Surrogate-model predictions

Q: What does ML-estimated HSE06 give for a nearest-neighbor pair of Ta substituting for Si and Ge in place of one Si atom in Si-I?
A: The binding energy (positive if they attract) (between neutral defects) is 0.05 eV.

Q: What does ML-estimated HSE06 give for Ga on P's site next to Zr on In's site in zinc-blende InP [F-43m]?
A: The binding energy (positive if they attract) (between neutral defects) is 1.16 eV.

Q: What does ML-predicted HSE06 give for the nearest-neighbour configuration of W substituting for Ga and the Ga_O substitutional defect in InGaZnO4 [P2/m] (an ordered alloy)?
A: The binding energy (positive if they attract) (Ga_O(-1) + W_Ga(+2) → Ga_O–W_Ga(+1)) is 2.06 eV.

Q: What does ML-estimated HSE06 give for the nearest-neighbour pair of one As atom in place of a host O atom and F on the O sublattice in monoclinic ZrO2?
A: The binding energy of the +2 complex is 0.17 eV.

Q: What does ML-estimated HSE06 give for the C_Hf-F_O pair in monoclinic HfO2 [P21/c]?
A: The binding energy (positive if they attract) (C_Hf(+1) + F_O(+1) → C_Hf–F_O(+2)) is 0.55 eV.

Q: What does ML-predicted HSE06 give for the nearest-neighbour configuration of N occupying one C site and Cr at a site normally held by Si in 4H-SiC?
A: The complex binding energy with E_F at the valence band's top is 0.02 eV.

Task: estimate the ML-HSE06 result for Ag on Ga's site next to interstitial C in beta-Ga2O3 [C2/m].
Answer: energy released by the reaction Ag_Ga(-2) + C_i(+2) → Ag_Ga–C_i(0) 2.48 eV

Task: estimate the ML-HSE06 result for a complex of a Nb atom occupying a W site and Si in place of one Se atom in 2H-WSe2.
Answer: binding energy (positive if they attract) (between neutral defects) 0.18 eV

Task: estimate the ML-predicted HSE06 result for an extra, interstitial Cl atom beside substitutional Si on the Sn sublattice in tetragonal rutile SnO2.
Answer: binding energy (positive if they attract) (Si_Sn(+1) + Cl_i(+1) → Si_Sn–Cl_i(+2)) 0.75 eV

Q: What does surrogate HSE06 give for bromine replacing an oxygen atom paired with sulfur on the oxygen site in α-quartz SiO2?
A: The complex binding energy with E_F at the valence band's top is -0.39 eV.

Q: What does ML-predicted HSE06 give for N on Ge's site next to Ti on Ge's site in diamond-cubic Ge [Fd-3m]?
A: The binding energy for E_F pinned at the conduction band's bottom is 1.01 eV.

Q: What does ML-estimated HSE06 give for S substituting for C paired with an extra, interstitial Na atom in C [Fd-3m]?
A: The binding energy evaluated at the valence band's top is -2.32 eV.

Q: What does estimated HSE06 give for the W_In-Y_In complex in bixbyite In2O3?
A: The neutral-state association energy is 0.1 eV.

Task: estimate the ML-HSE06 result for a single Se atom replacing N and K substituting for Al side by side in wurtzite AlN [P63mc].
Answer: neutral complex dissociation energy 4.97 eV

Task: estimate the ML-predicted HSE06 result for Se at a site normally held by S and one Mg atom in place of a host Mo atom side by side in 2H-MoS2 [P63/mmc].
Answer: binding energy associated with Mg_Mo(-3) + Se_S(0) → Mg_Mo–Se_S(-3) 0.01 eV

Q: What does ML-estimated HSE06 give for an O atom occupying a N site next to interstitial Cr in beta-Si3N4?
A: The binding energy (Fermi level at the valence band's top) is -1.93 eV.

Task: estimate the ML-predicted HSE06 result for the nearest-neighbour pair of a single Be atom replacing Ga and La occupying one Ga site in wurtzite GaN [P63mc].
Answer: binding energy evaluated at mid-gap 0.36 eV

Task: estimate the estimated HSE06 result for the Al_Y-C_i complex in bixbyite Y2O3.
Answer: binding energy (positive if they attract) (Al_Y(0) + C_i(0) → Al_Y–C_i(0)) 1.19 eV

Task: estimate the ML-predicted HSE06 result for a Zr atom occupying a Ce site paired with interstitial H in ceria (CeO2) [Fm-3m].
Answer: reaction energy gain for Zr_Ce(0) + H_i(0) → Zr_Ce–H_i(0) 0.35 eV

Q: What does ML-HSE06 give for interstitial F next to interstitial Mn in MgO [Fm-3m]?
A: The binding energy (positive if they attract) (between neutral defects) is 4.26 eV.

Q: What does ML-predicted HSE06 give for a K atom at an interstitial site beside substitutional Ag on the W sublattice in 2H-WS2 [P63/mmc]?
A: The complex binding energy for total charge -2 is 1.51 eV.

Q: What does estimated HSE06 give for C substituting for Cu paired with a Li interstitial in Cu2O [Pn-3m]?
A: The binding energy (positive if they attract) (C_Cu(-1) + Li_i(+1) → C_Cu–Li_i(0)) is 1.69 eV.

Task: estimate the ML-estimated HSE06 result for Zn substituting for Al beside S at an O site in alpha-Al2O3 [R-3c].
Answer: complex binding energy with E_F at the conduction band's bottom 0.35 eV

Q: What does ML-estimated HSE06 give for a vanadium interstitial defect next to a Cl interstitial defect in A-type lanthanum sesquioxide?
A: The complex binding energy (Clᵢ• + vanadiumᵢ••• → (Clᵢ–vanadiumᵢ)••••, energy released on pairing) is 0.08 eV.

Task: estimate the ML-predicted HSE06 result for Ag at a Ge site next to a Cr atom occupying a Si site in zinc-blende SiGe [F-43m] (an ordered alloy).
Answer: association energy for Ag_Ge(-1) + Cr_Si(0) → Ag_Ge–Cr_Si(-1) 0.95 eV

Q: What does ML-HSE06 give for the Si-on-O substitution in the first coordination shell of Ti occupying one Ge site in quartz-type GeO2?
A: The pair binding energy at total charge +5 is 1.51 eV.

Task: estimate the surrogate HSE06 result for Ge at a Ti site next to interstitial Na in rutile TiO2.
Answer: binding energy at E_F = mid-gap 0.03 eV

Q: What does ML-estimated HSE06 give for Ge occupying one Zn site next to a single Mo atom replacing Zn in wurtzite ZnO?
A: The pair binding energy at total charge +1 is 0.19 eV.

Task: estimate the ML-predicted HSE06 result for an yttrium atom occupying a lanthanum site beside substitutional sulfur on the oxygen sublattice in rhombohedral perovskite LaAlO3.
Answer: binding energy (positive if they attract) (S_O(0) + Y_La(0) → S_O–Y_La(0)) 0.15 eV

Task: estimate the ML-HSE06 result for a nearest-neighbor pair of a V_N vacancy and substitutional Ga on the B sublattice in c-BN.
Answer: binding energy associated with Ga_B(-1) + v_N(-1) → Ga_B–v_N(-2) 4.05 eV

Task: estimate the surrogate HSE06 result for a complex of Ba on the Be site and a missing Be atom in wurtzite BeO.
Answer: binding energy (positive if they attract) (Fermi level at the valence band's top) 1.9 eV